Estimates from a network trained on simulations for possibly hypothetical materials.

ML-r2SCAN+rVV10 with HSE06 band edges predicts that a Pnnm PtO2(110)/I-42m Cu2ZnSiTe4(110) junction, fit 2 has a valence band offset Ev(film) − Ev(substrate) of -0.99 eV.
ML-r2SCAN+rVV10 with HSE06 band edges gives a Cmc2_1 SrBi2Ta2O9(100)/P4_2/nmc ZrO2(001) junction a valence band offset Ev(film) − Ev(substrate) of 0.61 eV.
ML-r2SCAN+rVV10 with HSE06 band edges predicts that a C2/c ZrMo2O8(001)/Ia-3 Lu2O3(110) junction has a valence band offset Ev(film) − Ev(substrate) of -1.07 eV.
ML-r2SCAN+rVV10 with HSE06 band edges gives a Fm-3m CaTe(100)/Fm-3m Ba2MgWO6(100) junction a valence band offset Ev(film) − Ev(substrate) of 3.35 eV.
ML-r2SCAN+rVV10 with HSE06 band edges gives a P4_2/mnm SnO2(110)/I-42d CuGaSe2(110) junction a valence band offset Ev(film) − Ev(substrate) of -2.70 eV.
ML-r2SCAN+rVV10 with HSE06 band edges predicts that P63mc MgTe(11-20) on P63/mmc MoS2(0001) has a valence band offset Ev(film) − Ev(substrate) of -0.24 eV.
ML-r2SCAN+rVV10 with HSE06 band edges predicts that P-3m1 Pr2O3(0001) on Pnma BaI2(101), fit 2 (remark: 4f levels left out) has a valence band offset Ev(film) − Ev(substrate) of -0.48 eV.
ML-r2SCAN+rVV10 with HSE06 band edges gives I-42d ZnSiAs2(110) on Cmm2 V2MoO8(010) a valence band offset Ev(film) − Ev(substrate) of 1.43 eV.
ML-r2SCAN+rVV10 with HSE06 band edges gives Fm-3m Na2S(111) on Pnma SrSnO3(010) a valence band offset Ev(film) − Ev(substrate) of 0.86 eV.
ML-r2SCAN+rVV10 with HSE06 band edges predicts that Pmmn CrSBr(001) on P-3m1 MgBr2(0001) has a valence band offset Ev(film) − Ev(substrate) of 0.86 eV.
ML-r2SCAN+rVV10 with HSE06 band edges gives a Fm-3m BaS(100)/F-43m GaSb(110) junction a valence band offset Ev(film) − Ev(substrate) of -1.86 eV.
ML-r2SCAN+rVV10 with HSE06 band edges predicts that a Fm-3m NaBr(110)/R32 Ga7Te10(01-12) junction has a valence band offset Ev(film) − Ev(substrate) of -2.62 eV.
ML-r2SCAN+rVV10 with HSE06 band edges gives a P2_1/c Ba2TiO4(10-1)/P6_3mc GaN(11-20) junction, fit 3 a valence band offset Ev(film) − Ev(substrate) of -1.35 eV.
ML-r2SCAN+rVV10 with HSE06 band edges gives a P2_1/c SrBiO3(011)/Pnma Ca2Si(001) junction a valence band offset Ev(film) − Ev(substrate) of -1.20 eV.
ML-r2SCAN+rVV10 with HSE06 band edges predicts that a Pmc2_1 AlGaN2(100) [wurtzite (11-20)]/P6_3/mmc MoTe2(0001) junction has a valence band offset Ev(film) − Ev(substrate) of -1.31 eV.
ML-r2SCAN+rVV10 with HSE06 band edges predicts that a R-3 La4Ti3O12(0001)/F-43m BeSe(110) junction, fit 2 has a valence band offset Ev(film) − Ev(substrate) of -1.41 eV.
ML-r2SCAN+rVV10 with HSE06 band edges predicts that a R-3 ZnTiO3(0001)/P6_3mc AlN(11-20) junction has a valence band offset Ev(film) − Ev(substrate) of -1.56 eV.
ML-r2SCAN+rVV10 with HSE06 band edges predicts that Fm-3m GeTe(100) on Fdd2 Sr3As4(110) has a valence band offset Ev(film) − Ev(substrate) of 0.69 eV.
ML-r2SCAN+rVV10 with HSE06 band edges predicts that a P6_3mc ZnO(10-10)/I-42d CuBSe2(110) junction has a valence band offset Ev(film) − Ev(substrate) of -1.76 eV.
ML-r2SCAN+rVV10 with HSE06 band edges predicts that I4/mmm Ba2PbO4(001) on Fd-3m Bi2Sn2O7(110) has a valence band offset Ev(film) − Ev(substrate) of 0.02 eV.
ML-r2SCAN+rVV10 with HSE06 band edges gives a Fm-3m CeO2(111)/Fm-3m SrF2(111) junction, fit 2 a valence band offset Ev(film) − Ev(substrate) of 2.52 eV.
ML-r2SCAN+rVV10 with HSE06 band edges predicts that a Pm-3m SrTiO3(100)/I-4m2 KGa3(110) junction has a valence band offset Ev(film) − Ev(substrate) of -3.24 eV.
ML-r2SCAN+rVV10 with HSE06 band edges predicts that P-3m1 BaMg2Sb2(10-11) on R-3c NdAlO3(01-12) (remark: 4f levels left out) has a valence band offset Ev(film) − Ev(substrate) of 3.02 eV.
ML-r2SCAN+rVV10 with HSE06 band edges predicts that a P6_3mc CdBr2(0001) [4H polytype]/Pnma YCuS2(100) junction has a valence band offset Ev(film) − Ev(substrate) of -1.92 eV.